Surrogate-model predictions

ML-estimated r2SCAN+rVV10 gives cubic Laves phase YRh2(100) on a cubic niobium monoxide (100) substrate a work of separation of 3.55 J/m².